At the ML-HSE06 level, In_Cd in CdSiAsP [No. 24] (remark: further charges may be stable) shows a transition level above valence band (+1/0) of 1.84 eV.

At the ML-r2SCAN level, a EuSi₂ contact to diamond (110) shows an interface energy of 3.80 J/m².